crystal, space group, functional, Poisson's ratio ν
intermetallic MgBi2Ir2, Immm, ML-r²SCAN, 0.362